Estimates, from a fitted model

For each compound: ML-estimated shear modulus [GPa]; ML-estimated volume per atom V₀ [Å³ per atom]; ML-estimated highest phonon frequency [meV]; ML-estimated bulk modulus [GPa]
Al₀.₄₈Si₀.₃₂Co₆.₃₂W₀.₈₈, 94 11.48 42 219
CuSbClO2, 24.1 16.53 80 43.1
Ti₂SiO, 92 12.51 67 174
Zn₃GaCu₆, 44.3 12.77 32 122
Ti₃Ru₁.₁C₁.₆₅₆B₀.₁₄₄, 115 12.22 84 215
AlFeAu₂, 37.1 15.15 29 154
W₅As₃, 96 15.77 37 230
tellurium hexafluoride, 7.7 15.23 91 8.8
AuAg₂, 33.3 16.93 20 128
Ti₆AlGeC₄, 134 12.45 85 166
Sr₄O₃F₂, 45.0 17.07 42 81
BeSiP2, 72 16.54 76 105
Al₀.₈Co₁.₂₆₄W₀.₈₈Au₅.₀₅₆, 43.5 15.48 32 186
Al₀.₄₆₈Ge₀.₅₆Ni₂.₄₇₂Rh₀.₅, 78 11.92 44 186
Mn₁.₁₆Mo₀.₈₄Tl₂₀.₂, 8.5 27.3 16 34.1
TiCdNi₂P₂, 64 14.01 49 144
Zr₄GaN₃, 110 13.94 66 200
HfP₂Se₆, 8.7 27.3 61 16.6
Ba0.92Ni4Sb2Sn10, 40.1 22.6 26 82
SrLu₂In₂Se₇, 21.8 26.6 28 44.4
Co₃S, 60 11.75 51 164
Al0.9Ga0.1HO2, 115 7.46 250 145
Sr₅HfCd₂Te₂O₁₅, 57 13.61 96 135
CrTaSi, 126 14.02 59 212